These calculated values have been blurred a little, so none is exact

approximate DFT-HSE06 predicts that the Ti–vacancy complex (TiSi–VSi) in 4H-silicon carbide (remark: Ti_Si–v_Si(0) can rearrange into a lower defect; Ti_Si–v_Si(-1) can rearrange into a lower defect; Ti_Si–v_Si can rearrange into a lower defect) has an acceptor level (0/-1) below Ec of 2.26 eV.
approximate DFT-HSE06 predicts that the Ti–H complex (Ti_Hf–H_i) in monoclinic hafnia in P2_1/c has a pairing energy (neutral pair from neutral constituents, positive means attraction) of 2.63 eV.
approximate DFT-HSE06 gives the Au–Cr complex (Au_Si–Cr_i) in c-silicon a pairing energy (Au_Si^0 + Cr_i^+1 -> (Au_Si–Cr_i)^+1, positive means attraction) of 1.26 eV.
approximate DFT-HSE06 gives the C–O complex (CN–ON) in β-silicon nitride (remark: C_N–O_N(-1) has rearranged away from the named sites; the host may rearrange around C_N–O_N(-1); the host may rearrange around O_N(0)) a pairing energy (C_N^-1 + O_N^0 -> (C_N–O_N)^-1, positive means attraction) of 0.34 eV.
approximate DFT-HSE06 gives the Ag–In complex (AgCd–InCd) in zinc-blende cadmium telluride a pairing energy (neutral pair from neutral constituents, positive means attraction) of 1.85 eV.
approximate DFT-HSE06 predicts that the Al–Al complex (AlSi–AlSi) in zircon (ZrSiO4) (remark: the host may rearrange around Al_Si–Al_Si(+1)) has a donor level (+1/0) below Ec of 6.13 eV.
approximate DFT-HSE06 gives the Al–P complex (AlSi–PSi) in zircon-type hafnium orthosilicate (remark: Al_Si–P_Si(-4) has rearranged away from the named sites; some electrons of Al_Si–P_Si(-4) may be the host's own; some electrons of P_Si(-3) may be the host's own) a pairing energy (Al_Si^-1 + P_Si^-3 -> (Al_Si–P_Si)^-4, positive means attraction) of -0.7 eV.
approximate DFT-r2SCAN predicts that diffusion of O-site N via O vacancies in bixbyite scandia (1+ charge state) has a three-dimensional migration energy of 1.33 eV.
approximate DFT-HSE06 gives diffusion of O-site F via O vacancies in rhombohedral LAO (3+ charge state) (remark: The guest and the vacancy have formal charges of one sign, so they may repel, and be kept together only by the definition) a three-dimensional migration energy of 0.69 eV.
approximate DFT-HSE06 predicts that a vacancy of O next to a vacancy of Si in Si2N2O in Cmc21 has a double acceptor level (-1/-2) above Ev of 2.96 eV.
approximate DFT-HSE06 predicts that the C–Re complex (CS–ReW) in 2H-tungsten disulphide (remark: at or just beyond a band edge in HSE06) has a donor level (+1/0) above Ev of 0.57 eV.
approximate DFT-HSE06 predicts that Ga on Mg's site next to Ti on Mg's site in MgO in Fm-3m has a pairing energy (neutral pair from neutral constituents, positive means attraction) of 1.04 eV.
approximate DFT-HSE06 predicts that the Cd–Mg complex (CdGa–MgGa) in zinc-blende gallium(III) phosphide has a pairing energy (Cd_Ga^-1 + Mg_Ga^-1 -> (Cd_Ga–Mg_Ga)^-2, positive means attraction) of -0.46 eV.
approximate DFT-HSE06 predicts that the Sc–W complex (ScHf–WHf) in ordered Hf0.5Zr0.5O2 in Pc (ordered mixed crystal) has a pairing energy (Sc_Hf^0 + W_Hf^+2 -> (Sc_Hf–W_Hf)^+2, positive means attraction) of 0.26 eV.
approximate DFT-HSE06 gives the Si–Ti complex (SiAl–TiAl) in α-aluminum oxide in R-3c a pairing energy (Si_Al^-1 + Ti_Al^-1 -> (Si_Al–Ti_Al)^-2, positive means attraction) of -0.47 eV.
approximate DFT-HSE06 gives the Nb–F complex (Nb_Zr–F_i) in baddeleyite (zirconium dioxide) (remark: Nb_Zr–F_i can rearrange into a lower defect) a donor level (+1/0) above Ev of 0.69 eV.